Machine-learning estimates, not calculations

2H-MoS2 (P63/mmc), Ca on Mo's site next to Sn on Mo's site by ML-HSE06 (remark: shallow levels aren't counted) → (-/2-) CTL above the VBM 0.43 eV
hexagonal lanthanum oxide (P-3m1), Zr_La–H_i pair by ML-estimated HSE06 (remark: shallow levels aren't counted) → (-/2-) CTL above the VBM 5 eV
2H-tungsten diselenide, Li_W–O_i pair by estimated HSE06 (remark: shallow levels aren't counted) → (+/0) CTL above the VBM 0.14 eV
β-Si3N4 (P63/m), Ga on Si's site next to In on Si's site by ML-estimated HSE06 (remark: shallow levels aren't counted) → (0/-) CTL above the VBM 0.62 eV
4H-SiC (P63mc), Ge on C's site next to a vacancy of Si by ML-HSE06 (remark: shallow levels aren't counted) → (0/-) CTL above the VBM 1.51 eV
baddeleyite-type hafnium oxide, W_Hf–Na_i pair by ML-predicted HSE06 (remark: shallow levels aren't counted) → (3+/2+) CTL above the VBM 2.62 eV
gallium arsenide, Ag_Ga–C_Ga pair by ML-estimated HSE06 (remark: shallow levels aren't counted) → (0/-) CTL above the VBM 0.38 eV
gallium nitride, In_Ga–Sr_Ga pair by ML-predicted HSE06 (remark: shallow levels aren't counted) → (+/0) CTL above the VBM 0.27 eV
corundum (alumina), Fe_Al–Nb_Al pair by ML-HSE06 (remark: shallow levels aren't counted) → (3+/2+) CTL above the VBM 0.29 eV
IGZO (P2/m), Li_Zn–P_O pair, an ordered alloy by ML-predicted HSE06 (remark: shallow levels aren't counted) → (5+/4+) CTL above the VBM 0.28 eV
diamond-cubic Ge (Fd-3m), Al on Ge's site next to In on Ge's site by surrogate HSE06 (remark: shallow levels aren't counted) → (0/-) CTL above the VBM 0.15 eV
boron nitride (F-43m), Ge_B–Mn_B pair by ML-estimated HSE06 (remark: shallow levels aren't counted) → (2+/+) CTL above the VBM 1.15 eV
monoclinic zirconia (P21/c), Zn_Zr–F_i pair by estimated HSE06 (remark: shallow levels aren't counted) → (0/-) CTL above the VBM 1.05 eV
α-quartz SiO2 (P3221), Sc on Si's site next to Se on O's site by estimated HSE06 (remark: shallow levels aren't counted) → (4+/3+) CTL above the VBM 0.01 eV
hafnium silicate (I41/amd), Re_Si–Co_i pair by ML-predicted HSE06 (remark: shallow levels aren't counted) → (-/2-) CTL above the VBM 6.04 eV
cubic yttrium oxide, Ga_Y–Ge_Y pair by ML-estimated HSE06 (remark: shallow levels aren't counted) → (+/-) CTL above the VBM 3.7 eV
ordered Hf0.5Zr0.5O2 (Pc), Ga_Hf–Si_Zr pair, an ordered alloy by ML-HSE06 (remark: shallow levels aren't counted) → (0/-) CTL above the VBM 1.13 eV
silicon, Te_Si–Cr_i pair by surrogate HSE06 (remark: shallow levels aren't counted) → (+/0) CTL above the VBM 1.1 eV
bixbyite indium oxide (Ia-3), Li_In–O_i pair by ML-HSE06 (remark: shallow levels aren't counted) → (2+/+) CTL above the VBM 0.53 eV
disilicon dinitride oxide (Cmc21), Cl_N–W_Si pair by ML-estimated HSE06 (remark: shallow levels aren't counted) → (2+/+) CTL above the VBM 3.09 eV
cubic scandia, Na at the Sc position adjacent to an interstitial Cr atom by estimated HSE06 (remark: shallow levels aren't counted) → (2+/+) CTL above the VBM 0.29 eV
aluminum nitride, Zn_Al–N_i pair by ML-predicted HSE06 (remark: shallow levels aren't counted) → (2-/4-) CTL above the VBM 5.42 eV
β-gallium oxide, Mo_Ga–Zr_Ga pair by ML-HSE06 (remark: shallow levels aren't counted) → (3+/2+) CTL above the VBM 1.7 eV
cubic diamond (carbon), Ga_C–Pt_C pair by ML-predicted HSE06 (remark: shallow levels aren't counted) → (+/0) CTL above the VBM 2.07 eV